* La<sub>4</sub>Zr<sub>3</sub>O<sub>12</sub> (No. 7), neutral Zr monovacancy, Zr-rich conditions: ML-DFT (r2SCAN) formation energy E<sub>f</sub> 14.15 eV
* Gd<sub>4</sub>O<sub>3</sub>N<sub>2</sub> (No. 63), neutral N monovacancy, N-rich conditions: ML-DFT (r2SCAN) formation energy E<sub>f</sub> 3.36 eV
* KC6 (P63/mmc), neutral K vacancy, K-rich: ML-DFT (r2SCAN) formation energy E<sub>f</sub> 0.92 eV
* Cs<sub>2</sub>AuCl (No. 123), neutral Cl monovacancy, Cl-rich conditions: ML-r2SCAN+rVV10 formation energy E<sub>f</sub> 4.56 eV
* LiSr2US5 (lithium strontium uranium sulfide) (Cmc21), neutral sulfur vacancy, under sulfur-rich conditions: ML-DFT (r2SCAN) formation energy E<sub>f</sub> 2.30 eV
* Sr<sub>2</sub>Ga<sub>2</sub>O<sub>5</sub> (No. 46), neutral Ga monovacancy, Ga-rich conditions: ML-DFT (r2SCAN) formation energy E<sub>f</sub> 7.22 eV
* Ti<sub>4</sub>PdB<sub>6</sub> (No. 187), neutral Pd monovacancy, Pd-rich conditions: ML-DFT (r2SCAN) formation energy E<sub>f</sub> 1.87 eV
* InSb<sub>3</sub>Te<sub>6</sub> (No. 160), neutral Sb monovacancy, Sb-rich conditions: ML-r2SCAN+rVV10 formation energy E<sub>f</sub> 0.77 eV
* Gd<sub>4</sub>Ag<sub>3</sub>Zn (No. 25), neutral Gd monovacancy, Gd-rich conditions: ML-DFT (r2SCAN) formation energy E<sub>f</sub> 2.04 eV
* SrMg<sub>5</sub>Zn<sub>2</sub> (No. 71), neutral Zn monovacancy, Zn-rich conditions: ML-DFT (r2SCAN) formation energy E<sub>f</sub> 0.84 eV
* Mg<sub>6</sub>ZnCdSe<sub>8</sub> (No. 68), neutral Se monovacancy, Se-rich conditions: ML-r2SCAN+rVV10 formation energy E<sub>f</sub> 3.43 eV
* Mg<sub>3</sub>Nb<sub>2</sub>O<sub>8</sub> (No. 64), neutral Mg monovacancy, Mg-rich conditions: ML-DFT (r2SCAN) formation energy E<sub>f</sub> 9.94 eV
* SrPdGaSn (No. 160), neutral Pd monovacancy, Pd-rich conditions: ML-DFT (r2SCAN) formation energy E<sub>f</sub> 1.72 eV
* LaGeAsO6 (P312), neutral O vacancy, O-rich: ML-r2SCAN+rVV10 formation energy E<sub>f</sub> 4.22 eV
* Hf2TiRh5 (Pbam), neutral Hf vacancy, Hf-rich: ML-DFT (r2SCAN) formation energy E<sub>f</sub> 4.34 eV
* Bi2TeO6 (P321), neutral O vacancy, O-rich: ML-r2SCAN+rVV10 formation energy E<sub>f</sub> 2.48 eV
* KBa<sub>4</sub>Sr<sub>3</sub>Bi<sub>3</sub>Te<sub>3</sub> (No. 146), neutral Te monovacancy, Te-rich conditions: ML-r2SCAN+rVV10 formation energy E<sub>f</sub> 4.64 eV
* PbTa<sub>2</sub>O<sub>6</sub> (No. 15), neutral O monovacancy, O-rich conditions: ML-DFT (r2SCAN) formation energy E<sub>f</sub> 5.50 eV
* GaS (No. 187), neutral S monovacancy, S-rich conditions: ML-r2SCAN+rVV10 formation energy E<sub>f</sub> 3.22 eV
* double perovskite Sr<sub>2</sub>ErTaO<sub>6</sub>, neutral O monovacancy, O-rich conditions: ML-DFT (r2SCAN) formation energy E<sub>f</sub> 7.17 eV
* NbSe<sub>2</sub> (No. 160), neutral Se monovacancy, Se-rich conditions: ML-r2SCAN+rVV10 formation energy E<sub>f</sub> 2.70 eV
* Tl<sub>2</sub>Hg<sub>3</sub>Se<sub>4</sub> (No. 15), neutral Se monovacancy, Se-rich conditions: ML-r2SCAN+rVV10 formation energy E<sub>f</sub> 1.38 eV
* RbNiF3 (Pm-3m), neutral F vacancy, F-rich: ML-r2SCAN+U formation energy E<sub>f</sub> 5.71 eV
* Zn2AuAlS4 (I-42m), neutral S vacancy, S-rich: ML-DFT (r2SCAN) formation energy E<sub>f</sub> 2.77 eV
* MnCu<sub>2</sub>Sn<sub>3</sub> (No. 65), neutral Cu monovacancy, Cu-rich conditions: ML-DFT (r2SCAN) formation energy E<sub>f</sub> 0.42 eV
* Zr<sub>2</sub>Sc<sub>2</sub>AsP<sub>2</sub>N (No. 187), neutral As monovacancy, As-rich conditions: ML-r2SCAN+rVV10 formation energy E<sub>f</sub> 3.23 eV
* Sc<sub>2</sub>TaCo<sub>3</sub> (No. 65), neutral Ta monovacancy, Ta-rich conditions: ML-DFT (r2SCAN) formation energy E<sub>f</sub> 2.95 eV
* Nb<sub>3</sub>S<sub>4</sub> (No. 176), neutral S monovacancy, S-rich conditions: ML-DFT (r2SCAN) formation energy E<sub>f</sub> 3.58 eV
* LaRuIrGa<sub>2</sub> (No. 119), neutral Ru monovacancy, Ru-rich conditions: ML-DFT (r2SCAN) formation energy E<sub>f</sub> 1.05 eV
* Ba3Al4O9 (P-1), neutral Ba vacancy, Ba-rich: ML-DFT (r2SCAN) formation energy E<sub>f</sub> 9.71 eV
* ThCu<sub>3</sub>S<sub>4</sub> (No. 121), neutral Th monovacancy, Th-rich conditions: ML-DFT (r2SCAN) formation energy E<sub>f</sub> 6.91 eV
* ScMnAu<sub>2</sub> (No. 123), neutral Au monovacancy, Au-rich conditions: ML-DFT (r2SCAN) formation energy E<sub>f</sub> 1.67 eV